Estimates for ideal, clean interfaces

| Formula | Theory | Remark | Result |
|---|---|---|---|
| Ni₂Si(100) with a Bi₂Ir₂O₇(100) overlayer | ML-estimated r2SCAN+rVV10 | - | work per unit area to separate the interface into two free surfaces 2.3 J m⁻² |
| PdSb₂(111) with a WSi₂(110) overlayer | ML-estimated r2SCAN+rVV10 | - | work per unit area to separate the interface into two free surfaces 2.9 J m⁻² |
| P63/mmc Tl(0001) on P-3m1 Sc2C(0001) | ML-estimated r2SCAN+rVV10 | - | work per unit area to separate the interface into two free surfaces 2 J m⁻² |
| Na(111) with a CoSi₂(111) overlayer | ML-estimated r2SCAN+rVV10 | - | work per unit area to separate the interface into two free surfaces 1.6 J m⁻² |
| cubic ZrO₂(111) with a ScPt(111) overlayer | ML-estimated r2SCAN+rVV10 | this method failed a lab check: work of separation | work per unit area to separate the interface into two free surfaces 1.4 J m⁻² |
| SrO(100) with a TiSi(110) overlayer | ML-estimated r2SCAN+rVV10 | this method failed a lab check: work of separation | work per unit area to separate the interface into two free surfaces 1.1 J m⁻² |
| monoclinic BiVO₄(010) with a VIr₃(100) overlayer | ML-estimated r2SCAN+rVV10 | this method failed a lab check: work of separation | work per unit area to separate the interface into two free surfaces 2.5 J m⁻² |
| CaH₂(100) with a SiO₂(001) [P4₁2₁2] overlayer | ML-estimated r2SCAN+rVV10 | - | work per unit area to separate the interface into two free surfaces 2.2 J m⁻² |
| NbIr(110) with a LaZn(110) overlayer | ML-estimated r2SCAN+rVV10 | - | work per unit area to separate the interface into two free surfaces 3.2 J m⁻² |
| Cu₃Al(001) with a PtTe₂(0001) overlayer | ML-estimated r2SCAN+rVV10 | - | work per unit area to separate the interface into two free surfaces 1.1 J m⁻² |
| Pbam Ti9Se2(100) on Fm-3m LaMg3(110) | ML-estimated r2SCAN+rVV10 | - | work per unit area to separate the interface into two free surfaces 2.3 J m⁻² |
| Pb(111)/NbSi₂(0001) | ML-estimated r2SCAN+rVV10 | this method has passed no lab check, and failed one on pairs that react | reversible work per unit area to separate the interface into two free surfaces 1.6 J m⁻² |
| BiGaO₃(001) with a VIr₃(100) overlayer | ML-estimated r2SCAN+rVV10 | this method failed a lab check: work of separation | work per unit area to separate the interface into two free surfaces 2.4 J m⁻² |
| Cmcm AgCuS(100) on P42/mnm SnO2(110) | ML-estimated r2SCAN+rVV10 | - | work per unit area to separate the interface into two free surfaces 0.9 J m⁻² |
| I41md NbP(103) on Im-3m K(110) | ML-estimated r2SCAN+rVV10 | - | work per unit area to separate the interface into two free surfaces 1 J m⁻² |
| ZnO₂H₂(010) with an OsAl₂(001) overlayer | ML-estimated r2SCAN+rVV10 | - | work per unit area to separate the interface into two free surfaces 1.7 J m⁻² |